Estimated by a model fitted to DFT

## LaMg₃(110)/YIr₂(110) stack
ML-predicted r2SCAN+rVV10 results
separation work: 3.41 J m-2

## copper(111)/Ti-terminated 211 MAX-structured Ti₂GaC(0001)
ML-predicted r2SCAN+rVV10 results
remark: this method has passed no lab check, and failed one on pairs that react
ideal work of separation (W_sep): 4.17 J m-2